{"formula": "monoclinic C28H26N4O8", "sg": "C2", "xc": "ML-r2SCAN+rVV10", "predicted E_gap [eV]": 2.59}
{"formula": "hexagonal Sb2PdCu3", "sg": "P6_3/mmc", "xc": "ML-r²SCAN", "predicted E_gap [eV]": 0.00}
{"formula": "cubic YCu6O8I", "sg": "Fm-3m", "xc": "ML-r²SCAN", "predicted E_gap [eV]": 0.00}
{"formula": "CoCu2GeAs3", "sg": "P-1", "xc": "ML-r2SCAN+rVV10", "predicted E_gap [eV]": 0.00}